| formula | space group | system | method | remark | result |
|---|---|---|---|---|---|
| amorphous Cu85Nb8Ga7 oxide | - | - | ML-r²SCAN+rVV10 | a learned potential made the glass | mass density 5.57 g/cm3 |
| U2Ru3Si | P63/mmc, #194 | neutral Ru vacancy defect (Vac_Ru), ruthenium chemical potential at its upper limit | ML-r²SCAN | - | defect formation energy 1.95 eV |